Surrogate-model predictions

{"formula": "film of TiAl3(001) on TmTl(111)", "xc": "ML-estimated r²SCAN+rVV10", "work of separation [J m-2]": 2.3}
{"formula": "film of AlAs(110) on NaRhO2(0001)", "xc": "ML-estimated r²SCAN+rVV10", "work of separation [J m-2]": 0.6}